amorphous Fe73Y10Zr8Si9 alloy (at.%) | ML-DFT-r2SCAN (remark: a learned potential made the glass; the modulus is about 15% above a fully relaxed glass's) | Young's modulus 110 GPa